Machine-learning estimates, not calculations

BaF2 (110) (Fm-3m) on Ag3PO4 (110) (P-43n) | estimated r2SCAN+rVV10 | work of separation 0.77 J/m²
TiO (20-1) (C2/m) on SnSe (010) (Cmcm) | estimated r2SCAN+rVV10 (remark: this method failed a lab check: work of separation) | work of separation 1.41 J/m²